# Neural-network predictions for possibly hypothetical materials (not simulated directly)

Calculations on Sr2Cu3CoMg4 (R3m) with ML-r²SCAN yield an interband ε2 (2 eV) of 10.7.

Calculations on KSe3TlY (Pmmn) with ML-r2SCAN+rVV10 yield an interband ε2 (2 eV) of 2.15.

With ML-r²SCAN, we obtain for PPt4Ga6 (P-6m2) an interband ε2 (2 eV) of 16.4.

With ML-r²SCAN, we obtain for Cu4In3Pt (P4/mmm) an interband ε2 (2 eV) of 14.8.

Calculations on BaIn4Pd2Sr (Amm2) with ML-r²SCAN yield an interband ε2 (2 eV) of 15.2.

Calculations on Ba2RuGe3 (P-62m) with ML-r2SCAN+rVV10 yield an interband ε2 (2 eV) of 12.3.

Calculations on Ca2Mg2Cu3 (C2/m) with ML-r²SCAN yield an interband ε2 (2 eV) of 7.2.

With ML-r²SCAN, we obtain for Ca3MnSi3Sn2Ti4 (Cmcm) an interband ε2 (2 eV) of 16.4.